# Machine-learning estimates for known or invented materials

Compound	Symmetry	Method	Result
Hg₄O₃F₉	P1	ML-r2SCAN+U	valence-band hole effective mass 11 m0
Dy₇O₉F₃	R3	ML-r2SCAN meta-GGA	valence-band hole effective mass 4 m0
Rb₃U₂TlMo₂O₁₂	I4/mmm	ML-r2SCAN+U	valence-band hole effective mass 2.8 m0
Y₂CdSnO₆	R3	ML-r2SCAN meta-GGA	valence-band hole effective mass 4 m0
V3Sb2AsO13	P21	ML-r2SCAN+U	valence-band hole effective mass 10 m0
Mn₂PuAsO₆	P1	ML-r2SCAN+U	valence-band hole effective mass 9 m0
Ga₃SiCN₃	Pm	ML-r2SCAN, averaged at 300 K, over all directions	average effective mass of holes 1.0 m0
BaSr3Ce2Nd6Te8O8	P-1	ML-r2SCAN meta-GGA	valence-band hole effective mass 45 m0
BeSi₂O₅	Pnma	ML-r2SCAN meta-GGA	valence-band hole effective mass 4 m0
TiGeNOF₉	P2₁3	ML-r2SCAN meta-GGA	valence-band hole effective mass 41 m0
Na₄RhAmO₆	Imma	ML-r2SCAN meta-GGA	valence-band hole effective mass 6 m0
RbCs₅F₆	C2/m	ML-r2SCAN meta-GGA	valence-band hole effective mass 3.2 m0
AsPWO₈	C2/m	ML-r2SCAN+rVV10	valence-band hole effective mass 5 m0
C₇In₅NO₅Zn	P1̄	ML-r2SCAN+rVV10	valence-band hole effective mass 1.5 m0
Ag₂MgGeTe₄	Pnma	ML-r2SCAN+rVV10	valence-band hole effective mass 0.6 m0
Ca₃CdCl₈	R3̄m	ML-r2SCAN+rVV10	valence-band hole effective mass 2.4 m0
Li₃H₅Se₄O₁₆	P2₁	ML-r2SCAN meta-GGA	valence-band hole effective mass 26 m0
Na₂Ti₃O₇	P2₁/m	ML-r2SCAN meta-GGA	valence-band hole effective mass 8 m0
Na₂BeO₂	P2₁/c	ML-r2SCAN meta-GGA	valence-band hole effective mass 10 m0
InSb2P3S12	I-4	ML-r2SCAN+rVV10	valence-band hole effective mass 2.3 m0
TlIn₅WS₁₀	P1̄	ML-r2SCAN, averaged at 300 K, over all directions	average effective mass of holes 3 m0
Ra₂MgTeS₅	Cmc2₁	ML-r2SCAN+rVV10	valence-band hole effective mass 0.9 m0
Li₂MnGaN₄	I4̄	ML-r2SCAN meta-GGA	valence-band hole effective mass 1.5 m0
Cs2AmInCl9	I4/mmm	ML-r2SCAN+rVV10	valence-band hole effective mass 4 m0
LaBe₂B₂O₆F	P1̄	ML-r2SCAN+rVV10	valence-band hole effective mass 4 m0
BeCd₂Te₄P₂Se₈	Cm	ML-r2SCAN+rVV10	valence-band hole effective mass 0.9 m0
Na₂Li₂TiS₄	P4₂/mcm	ML-r2SCAN+rVV10	valence-band hole effective mass 1.5 m0
Ba₆V₄Fe₂CoP₂O₂₄	P1̄	ML-r2SCAN+U	valence-band hole effective mass 27 m0
Nb₂O₅	Cmcm	ML-r2SCAN+rVV10	valence-band hole effective mass 2.6 m0
C10H18Ta2O7Zn	P-1	ML-r2SCAN+rVV10	valence-band hole effective mass 8 m0
NaHgAs	Fddd	ML-r2SCAN+rVV10	valence-band hole effective mass 0.6 m0
La₂PdSiO₆	P1	ML-r2SCAN meta-GGA	valence-band hole effective mass 6 m0